Estimates for ideal, clean interfaces

Im-3m Li(100) on I41md TaP(101) / ML-r2SCAN+rVV10 / ideal work of separation (W_sep): 2.59 J/m²
NdOCl(001)/InS(100) stack / ML-r2SCAN+rVV10 / ideal work of separation (W_sep): 0.3 J/m²
Fm-3m ZrB12(100) on P21212 Pd7Se4(100) / ML-r2SCAN+rVV10 / ideal work of separation (W_sep): 3.09 J/m²
WSi-terminated W5Si3-type W₅Si₃(110) covered by Sr(111) / ML-r2SCAN+rVV10 (remark: this method has passed no lab check, and failed one on pairs that react) / separation work: 2.06 J/m²
Fm-3m Ag(110) on Fm-3m PbTe(110) / ML-r2SCAN+rVV10 (remark: this method failed a lab check: work of separation) / ideal work of separation (W_sep): 1 J/m²
Pm-3n W(100) on Fm-3m KH(100) / ML-r2SCAN+rVV10 (remark: this method failed a lab check: work of separation) / ideal work of separation (W_sep): 1.24 J/m²
InTe(110)/FeNi₃(110) stack / ML-r2SCAN+rVV10 / ideal work of separation (W_sep): 2.48 J/m²
tetragonal MoO₂(100)/AlNbO₄(201̄) stack / ML-r2SCAN+rVV10 (remark: this method failed a lab check: work of separation) / ideal work of separation (W_sep): 0.84 J/m²
P4/nmm ZrSiS(001) on Fm-3m Pt(111) / ML-r2SCAN+rVV10 / ideal work of separation (W_sep): 1.85 J/m²
YPt₃(100)/FePt(101) stack / ML-r2SCAN+rVV10 / ideal work of separation (W_sep): 3.39 J/m²
Fe₂B(211)/TbAs(100) stack / ML-r2SCAN+rVV10 / ideal work of separation (W_sep): 2.08 J/m²
Fm-3m Co2MnSi(110) on Immm CsS(011) / ML-r2SCAN+rVV10 (remark: this method failed a lab check: work of separation) / ideal work of separation (W_sep): 0.64 J/m²
Pm-3m TbMg(110) on P63mc CdSe(11-20) / ML-r2SCAN+rVV10 (remark: this method failed a lab check: work of separation) / ideal work of separation (W_sep): 1.54 J/m²
tetragonal YSi₂(001)/RhTe(101̄0) stack / ML-r2SCAN+rVV10 / ideal work of separation (W_sep): 1.75 J/m²
Ni₃Si(111)/AlAsO₄(0001) stack / ML-r2SCAN+rVV10 (remark: this method failed a lab check: work of separation) / ideal work of separation (W_sep): 1.03 J/m²
Y₂BiO₂(001)/Ru₅Si₃(100) stack / ML-r2SCAN+rVV10 / ideal work of separation (W_sep): 2.79 J/m²